{"formula": "BaSrAl₇Pd", "sg": "P6̄m2, No. 187", "xc": "ML-DFT (r2SCAN)", "highest plasma frequency [eV]": 4.56}
{"formula": "Zr3Pt2", "sg": "P4/mmm", "xc": "ML-DFT (r2SCAN)", "absorption of a small sphere in water (700 to 1350 nm) [μm²/μm³]": 4.03}
{"formula": "Ti₅Co₂Pt₃Rh", "sg": "C2/m, No. 12", "xc": "ML-DFT (r2SCAN)", "least unscreened plasma energy over polarisations [eV]": 2.19}
{"formula": "YTiAu₄", "sg": "P4/mmm, No. 123", "case": "neutral titanium vacancy", "xc": "ML-DFT (r2SCAN)", "change of the net moment by a vacancy [μB]": 0.232}
{"formula": "MnIn₂Al₄", "sg": "P4/mmm, No. 123", "xc": "ML-DFT (r2SCAN)", "Debye temperature [K]": 355}
{"formula": "InCuGeTe₂Se₂", "sg": "Ama2, No. 40", "case": "T = 300 K", "xc": "ML-r2SCAN+rVV10", "heat capacity weighted anharmonic linewidth percent of frequency": 1.93}
{"formula": "Pd(111) on O-ended PtCoO2(01−11) (delafossite structure)", "xc": "ML-r2SCAN+rVV10", "remark": "this method failed a lab check", "work of adhesion (at most twice the metal's surface energy) [J/m²]": 2.36}
{"formula": "Ta₂InNi₂Rh", "sg": "P3̄m1, No. 164", "xc": "ML-DFT (r2SCAN)", "vibrational free energy (100 K) [meV/atom]": 24.1}
{"formula": "Y3InVS7", "sg": "P63", "xc": "ML-DFT (r2SCAN)", "predicted gap slope with log volume [eV]": 0.36}
{"formula": "BaSnAsN", "sg": "C222₁, No. 20", "xc": "ML-r2SCAN+rVV10 shifted to the HSE06 gap", "refractive index at long wavelengths": 2.91}
{"formula": "tetragonal Pd₄Se(110) covered by CdI2-type PdTe₂(0001)", "xc": "ML-r2SCAN+rVV10", "shortest distance across [Å]": 2.57}
{"formula": "C₁₃H₁₄AgBrN₂O₄S₂", "sg": "P1̄, No. 2", "xc": "ML-r2SCAN+rVV10", "cohesive energy [eV/atom]": 4.63}
{"formula": "Li₂LaNb₂O₇", "sg": "I4/mmm, No. 139", "xc": "ML-DFT (r2SCAN)", "sunlight absorbed by an opaque piece [%]": 73.5}
{"formula": "Tm2Al3B4Ir6C2", "sg": "P-6m2", "xc": "ML-DFT (r2SCAN)", "bulk over shear modulus": 2.07}
{"formula": "K₃RaSc₂P₅O₁₈", "sg": "P1̄, No. 2", "xc": "ML-DFT (r2SCAN)", "highest polar longitudinal frequency [cm-1]": 1235}
{"formula": "Ba₂Sr₂Co₃Pt", "sg": "Pm, No. 6", "xc": "ML-DFT (r2SCAN)", "elastic constant (C33) [GPa]": 38}
{"formula": "Sn₄AsS₃", "sg": "Immm, No. 71", "xc": "ML-r2SCAN+rVV10", "lowest plasmon [eV]": 16.0}
{"formula": "RuPd₅Ga₆", "sg": "Immm, No. 71", "xc": "ML-DFT (r2SCAN)", "resistivity times mean free path [×10⁻¹⁶ Ω m²]": 12.9}
{"formula": "Na₄Zn(NH₂)₆", "sg": "Fdd2, No. 43", "xc": "ML-DFT (r2SCAN)", "predicted least direct gap [eV]": 2.60}
{"formula": "LiTeO₂(AsO₄)", "sg": "P1̄, No. 2", "xc": "ML-DFT (r2SCAN)", "Young's modulus [GPa]": 118}
{"formula": "Ti₂TaIr₃", "sg": "P2/m, No. 10", "xc": "ML-DFT (r2SCAN)", "states at Fermi level with spin-orbit coupling [per eV per atom]": 0.74}
{"formula": "V3CuZn", "sg": "P4/nmm", "xc": "ML-DFT (r2SCAN)", "universal anisotropy index": 0.82}
{"formula": "CdSr₂Br₆", "sg": "C2/m, No. 12", "xc": "ML-r2SCAN + spin-orbit coupling", "valence spin splitting coefficient α [eV Å]": 0.0000}
{"formula": "La₂AuMg₄Al₃", "sg": "P4̄m2, No. 115", "xc": "ML-DFT (r2SCAN)", "elastic constant (C33) [GPa]": 84}
{"formula": "Cs₂RbTlBi₂Cl₁₂", "sg": "P1̄, No. 2", "xc": "ML-r2SCAN+rVV10", "distance to the next conduction band [eV]": 0.67}
{"formula": "N-terminated Ta₂N(0001)/Na(110) interface", "xc": "ML-r2SCAN+rVV10", "spacing [Å]": 1.76}
{"formula": "In0.4375Ga0.5625As/InP on GaAs(001)", "xc": "ML-HSE06 + spin-orbit coupling", "predicted first layer's gap [eV]": 0.80}
{"formula": "Ba₂GdHgI₉", "sg": "Pc, No. 7", "xc": "ML-r2SCAN+rVV10 shifted to the HSE06 gap", "refractive index at 589 nm": 2.24}
{"formula": "Zr₆TaNbRu₈", "sg": "Pmmm, No. 47", "xc": "ML-DFT (r2SCAN)", "size of the spin polarisation at Fermi level [%]": 9.3}
{"formula": "amorphous Ta-Y-Hf-O (cation ratio Ta:Y:Hf = 43:34:23)", "xc": "ML-r2SCAN+rVV10", "remark": "a learned potential made the glass", "mean coordination of the cations": 6.34}
{"formula": "Y₈Cu₃Ni₂₁", "sg": "R3̄m, No. 166", "xc": "ML-DFT (r2SCAN)", "size of the spin polarisation at Fermi level [%]": 29.4}
{"formula": "LaScO3", "sg": "P21/m", "case": "at 300 K", "xc": "ML-DFT (r2SCAN)", "four phonon percent of heat carrying phonons scattering": 6.3}